Note: every value here is a machine-learned estimate of the named method's result; none was calculated or measured. Some random noise has been added.

The ML-estimated HSE06 result for the neutral-pair binding energy (positive when the pair is more stable than its separate neutral parts) of a pair of adjacent defects in silicon comprising an extra Al atom between lattice sites and Na at a site normally held by Si is 4.5 eV.
For a system consisting of TiN(001) deposited over an amount of C equivalent to 0.50 ML on baddeleyite-type ZrO2(-111) (remark: not checked against measurements), the ML-estimated r2SCAN separation energy per unit area (after relaxation, impurity kept on the side that minimizes the energy) is about 0.76 J/m2.
In the case of a single Hf interstitial sitting between the Cd (hcp) film and the Si(110) surface (remark: an idealized interface), the segregation energy from ML-estimated r2SCAN is -1.8 eV.
If you need the pair binding energy (energy of the isolated neutral defects minus that of the neutral pair) for a defect pair in BAs with a single Cr interstitial next to substitutional C on the As site, ML-estimated HSE06 gives 2.36 eV.
Using ML-estimated HSE06, we find that the pair dissociation energy (energy needed to split the neutral pair into isolated neutral defects) for the 1NN complex of the C_i defect with the Al_Ga substitutional defect in GaP is about 0.39 eV.
For a single Sn atom replacing Si at the K (bcc)/Si(001) interface (remark: an idealized interface), the ML-estimated r2SCAN segregation energy (energy change on moving the dopant from inside the semiconductor to its most stable interface site) is -0.9 eV.
For the relaxed work of adhesion of a layer of Nb(110) on a substrate of ilmenite-type MgTiO3(10-14) with 9.3e14 atoms/cm² of P sandwiched between them (remark: this method failed a lab check: a work of adhesion's change between two substrates), ML-estimated r2SCAN+rVV10 yields 0.6 J/m2.
Property: work of separation after relaxation; system: Si-ended CoSi(111) (FeSi structure) coated with Au(001), with C impurities at 1.1e15 cm⁻² at the boundary (remark: this method has passed no lab check, and failed one on pairs that react); ML-estimated r2SCAN+rVV10 value: 1.0 J/m².
At the ML-estimated HSE06 level, the defect-pair binding energy (all species neutral, positive for attraction) for one Fe atom in an interstitial position immediately neighbouring Sc occupying one Si site in Si2N2O (Cmc21) is 5.12 eV.
Method: ML-estimated HSE06; property: binding energy (energy released when two neutral defects form a neutral pair); structure: the first-neighbour pair formed by Pd at an interstitial site and Te on the N sublattice in GaN; value: about 1.1 eV.
The impurity-modified work of separation that ML-estimated r2SCAN assigns to In(101) bonded to TaN(110) (rock salt structure) with 1.3e15 atoms/cm² of S in between (remark: not checked against measurements) is about 0.97 J/m2.
For an extra Ru atom between lattice sites in the interfacial region of RhGe/Ge(001) (remark: an idealized interface), we find the ML-estimated r2SCAN segregation energy (minimum dopant energy over interface sites minus its energy within the semiconductor) to be about -2.8 eV.
Property: incremental binding energy (separate cluster and interstitial minus the combined complex, all neutral); system: the Ta_i defect held at a monovacancy with three C substituted in its first shell in silicon; ML-estimated HSE06 value: 4.78 eV.
Result for one Co atom in an interstitial position at the junction of Re (hcp) and Si(110) (remark: an idealized interface), ML-estimated r2SCAN level, best-site segregation energy: about -2.7 eV.
Estimated defect-pair binding energy for a complex of interstitial Cr and one N atom in place of a host Ge atom at nearest-neighbour separation in SiGe (remark: all defects neutral) (ML-estimated HSE06): 2.82 eV.
With exchange and correlation described by ML-estimated r2SCAN, the dopant segregation energy for NiGe on Ge(001) with an extra W atom between lattice sites at the interface (remark: an idealized interface) is -3.1 eV.
Question: For the defect in Si (Fd-3m) made by adding an extra Ag atom between lattice sites to a monovacancy with three Te substituted in its first shell, what is the trap binding energy (last interstitial only, all species neutral, positive if trapped) in ML-estimated HSE06? Answer: about 2.31 eV.
